Rough figures, taken from calculations and perturbed at random

According to approximate HSE06, a single Ca atom replacing Hf as a nearest neighbour of Mg substituting for Hf in monoclinic HfO2 (remark: the host may rearrange around Ca_Hf–Mg_Hf(0); the host may rearrange around Ca_Hf–Mg_Hf(-2)) has a transition level above valence band (0/-2) of 1.54 eV.